Machine-learning estimates, not calculations

At the surrogate HSE06 level, the V_Sn defect as a nearest neighbour of the Li_Sn substitutional defect in rutile SnO2 shows a binding energy (positive if they attract) (Li_Sn(0) + v_Sn(0) → Li_Sn–v_Sn(0)) of 2.18 eV.